Output of a DFT surrogate for possibly hypothetical materials:

At the ML-r2SCAN+rVV10 with HSE06 band edges level, P-43m Cu3TaTe4(110) on F-43m SrSe(110) shows an Ev(Cu3TaTe4) - Ev(SrSe) of 1.10 eV.

According to ML-r2SCAN meta-GGA, Eu2YAs2Ru2(21-30) in P6_3/mmc has a WF of 3.17 eV.

At the ML-r2SCAN+rVV10 level, CdP in P-62m shows a hole effective mass of 0.37 m₀.

At the ML-r2SCAN+rVV10 level, the molybdenum (111)/ML molybdenum diselenide junction shows a work of separation without relaxation of 1.67 J/m².

According to ML-HSE06 on a learned potential's paths, vacancy-mediated Hg self-diffusion in HgBe3S4 in R3m (ion charge: 2, path: the easiest) has a migration energy barrier of 0.78 eV.

At the ML-r2SCAN meta-GGA level, SrZnAs2(11-1) in P2_1/m shows an E_surf of 0.56 J/m².

At the ML-r2SCAN meta-GGA level, Ag2HgSiSe2S2 in Fmm2 (at 300 K) shows a monoisotopic lattice thermal conductivity of 0.34 W/m-K.

At the ML-HSE06 hybrid DFT level, BaAg2B2F13 in P-1 shows an estimated bandgap energy of 1.92 eV.

According to ML-r2SCAN meta-GGA, CrB on CdSe(0001) has an interfacial energy γ of 2.02 J/m².

At the ML-RPBE level, LaNi4Zn(111) in F-43m shows a RPBE-calculated carbon adsorption energy ΔE_C* of 1.69 eV.

According to ML-r2SCAN+rVV10 with HSE06 band edges, orthorhombic LaAsTe (100)/rhombohedral aluminum fluoride (10-14) has an Ev(LaAsTe) - Ev(AlF3) of 7.04 eV.

At the ML-HSE06 hybrid DFT level, the Nd vacancy (V_Nd) in BaNd2Au2S5 in C2/c (remark: further charges may be stable; 4f levels left out) shows a (0/-) level relative to the valence band maximum of 0.33 eV.